Task: estimate the ML-r2SCAN meta-GGA result for CaCoCdP [P4/nmm].
Answer: reflectance (633 nm) 60.9 %

Task: estimate the ML-r2SCAN meta-GGA result for MnRh2Ga2Al2 [Cccm].
Answer: reflectance (633 nm) 49.1 %

Q: What does ML-r2SCAN meta-GGA give for Sc10Al2Ga [Cmmm]?
A: The reflectance (633 nm) is 57.0 %.

Task: estimate the ML-r2SCAN meta-GGA result for Ba2Ca2Mg15 [R-3m].
Answer: reflectance (633 nm) 76.4 %

Q: What does ML-r2SCAN meta-GGA give for TiCo2Be [Fm-3m]?
A: The reflectance (633 nm) is 53.1 %.

Q: What does ML-r2SCAN meta-GGA give for Ho2CrGe6 [C2/m]?
A: The reflectance (633 nm) is 55.7 %.

Task: estimate the ML-r2SCAN meta-GGA result for Pd8Ge2Te [C2/m].
Answer: reflectance (633 nm) 55.8 %

Q: What does ML-r2SCAN meta-GGA give for Ba2Cu9Al [Cmmm]?
A: The reflectance (633 nm) is 67.0 %.

Q: What does ML-r2SCAN meta-GGA give for Co2YPt [P4/mmm]?
A: The reflectance (633 nm) is 57.2 %.

Task: estimate the ML-r2SCAN meta-GGA result for SrPtCu [Imma].
Answer: reflectance (633 nm) 58.6 %

Q: What does ML-r2SCAN meta-GGA give for ZrAl2Zn2NiAg [I-4m2]?
A: The reflectance (633 nm) is 48.7 %.

Task: estimate the ML-r2SCAN meta-GGA result for LaYSc4Au4 [P6/mmm].
Answer: reflectance (633 nm) 56.1 %